For Rb₄Bi₉Te₉: ML-estimated ionization energy ≈ 4.38 electronvolts